{"compound": "Fe2Ga5Ru9Sc2Zr6", "space_group": "P4/mmm, #123", "method": "ML-r²SCAN", "sunlight absorbed by an opaque piece [%]": 46.8}
{"compound": "Al3Ga2Pt8", "space_group": "C2/m, #12", "method": "ML-r²SCAN", "sunlight absorbed by an opaque piece [%]": 38.8}
{"compound": "P2Pt6Sn4Y3Zr", "space_group": "P-3m1, #164", "method": "ML-r²SCAN", "sunlight absorbed by an opaque piece [%]": 47.8}
{"compound": "ScNbAsIr3", "space_group": "R3m", "method": "ML-r²SCAN", "sunlight absorbed by an opaque piece [%]": 43.5}
{"compound": "Ag3Al5CuTi4", "space_group": "P4/m, #83", "method": "ML-r²SCAN", "sunlight absorbed by an opaque piece [%]": 44.3}
{"compound": "HfCdB", "space_group": "R-3m", "method": "ML-r²SCAN", "sunlight absorbed by an opaque piece [%]": 40.4}
{"compound": "GaHf", "space_group": "Pnma, #62", "method": "ML-r²SCAN", "sunlight absorbed by an opaque piece [%]": 48.2}
{"compound": "AuCe2Ru3Sn4", "space_group": "P-4m2, #115", "method": "ML-r²SCAN", "sunlight absorbed by an opaque piece [%]": 45.7}
{"compound": "In2Au7", "space_group": "Pm", "method": "ML-r²SCAN", "sunlight absorbed by an opaque piece [%]": 22.3}
{"compound": "As2Ca2La3O5Pt", "space_group": "P63/mmc, #194", "method": "ML-r²SCAN", "sunlight absorbed by an opaque piece [%]": 73.8}
{"compound": "Pt2SnAl", "space_group": "Pmmn", "method": "ML-r²SCAN", "sunlight absorbed by an opaque piece [%]": 33.7}
{"compound": "Ag2Cu6Ir", "space_group": "P3m1, #156", "method": "ML-r²SCAN", "sunlight absorbed by an opaque piece [%]": 27.8}
{"compound": "Al9Co3Fe16Nb7Ni", "space_group": "Immm, #71", "method": "ML-r²SCAN", "sunlight absorbed by an opaque piece [%]": 43.7}
{"compound": "Cu3H3Pd4", "space_group": "I4mm, #107", "method": "ML-r2SCAN+rVV10", "sunlight absorbed by an opaque piece [%]": 37.9}
{"compound": "Hf3LaRu2V4", "space_group": "P3, #143", "method": "ML-r²SCAN", "sunlight absorbed by an opaque piece [%]": 38.8}
{"compound": "C2GeSV4", "space_group": "P-6m2, #187", "method": "ML-r²SCAN", "sunlight absorbed by an opaque piece [%]": 41.1}
{"compound": "BaCa5Sc3Si3", "space_group": "P-43m, #215", "method": "ML-r²SCAN", "sunlight absorbed by an opaque piece [%]": 54.2}
{"compound": "BMn2Rh6", "space_group": "Cmme, #67", "method": "ML-r²SCAN", "sunlight absorbed by an opaque piece [%]": 31.2}
{"compound": "CuIn4PdSr2", "space_group": "Amm2, #38", "method": "ML-r²SCAN", "sunlight absorbed by an opaque piece [%]": 39.3}
{"compound": "AsB2CaCu2", "space_group": "I4/mmm, #139", "method": "ML-r²SCAN", "sunlight absorbed by an opaque piece [%]": 51.2}
{"compound": "Ag2Al3Hf8ZnZr4", "space_group": "P1, #1", "method": "ML-r²SCAN", "sunlight absorbed by an opaque piece [%]": 41.4}
{"compound": "GaGeOTi", "space_group": "P4/nmm, #129", "method": "ML-r²SCAN", "sunlight absorbed by an opaque piece [%]": 43.7}
{"compound": "GeInY", "space_group": "P-62m, #189", "method": "ML-r²SCAN", "sunlight absorbed by an opaque piece [%]": 41.7}
{"compound": "Zr2Ta3Ru", "space_group": "P63/mmc", "method": "ML-r²SCAN", "sunlight absorbed by an opaque piece [%]": 38.2}